Read every value below as a machine-learned estimate of what the stated method would give, not as a calculation or measurement. Some random noise has been added.

In the case of a silver–arsenic defect pair (Ag(i)–As(O)) in corundum (Al2O3), the E_b for neutral defects (positive if bound) from estimated HSE06 hybrid DFT is 5.1 eV.
We report the estimated HSE06 hybrid DFT pair binding energy (positive if bound) for neutral defects for a complex of a nitrogen interstitial and a zirconium interstitial (N_i–Zr_i) in TeZn as about 3.4 eV.
For a nearest-neighbor S_P–O_P pair in GaP (gallium phosphide), the binding energy (> 0 is attractive) for neutral pair from neutral constituents at the estimated HSE06 hybrid DFT level of theory is 0.6 eV.
The estimated HSE06 hybrid DFT functional places the pair binding energy (neutral pair from neutral constituents, energy released on pairing) for a W-for-Ga substitution neighboring a Si-for-P substitution (WGa–SiP) in zincblende GaP (F4̄3m, No. 216) at 0.1 eV.
The pair binding energy for neutral defects (isolated defects minus complex) for a substitutional N impurity at the O site complexed with a substitutional Se impurity at the O site in monoclinic zirconium dioxide (P2_1/c, no. 14), according to estimated HSE06 hybrid DFT, is 0.3 eV.
The binding energy of the complex (positive = bound) for neutral defects for Te on O's site next to interstitial Ru in wurtzite BeO (P63mc), according to estimated HSE06 hybrid DFT, is 0.2 eV.
The association energy (positive = bound) for neutral defects obtained with estimated HSE06 hybrid DFT for Hf on the Cd site paired with Nb at an interstitial site in zinc-blende CdTe is about 1.7 eV.
The entry for an adsorbed tungsten atom and a single antimony atom replacing Se on neighbouring sites in 1L-MoSe2 (remark: all defects neutral) records the estimated HSE06 hybrid DFT defect-pair binding energy as 1.04 eV.
